Estimates for ideal, clean interfaces

FeNi3 (110) grown on InGaP2 (112) [zincblende (110)]; surrogate r2SCAN+rVV10 (remark: this method failed a lab check: work of separation); interfacial work of separation 2.69 J m-2